Surrogate-model predictions

compound, method, remark, W_sep [J/m^2]
TiN (001) on top of YPO₄ (100), ML-predicted r²SCAN+rVV10, this method failed a lab check: a work of adhesion's change between two substrates, 0.8
La(001) on Si-ended Mo5Si3(110) (W5Si3 structure), ML-predicted r²SCAN+rVV10, "this method has passed no lab check, and failed one on pairs that react", 2.7
Cr₃C₂ (101) (Pnma) on PdCoO₂ (011̄2) (R3̄m), ML-predicted r²SCAN+rVV10, -, 3.4
Fe₃Al₂Si₄ (021) (Cmcm) on TaP (001) (I4₁md), ML-predicted r²SCAN+rVV10, -, 4.4